Output of a DFT surrogate for possibly hypothetical materials.

With ML-HSE06, we obtain for amorphous Si47Al41Sr12 oxynitride with 6% N (remark: a learned potential made the glass) an estimated band gap E_g including band-tail states of 4.9 eV.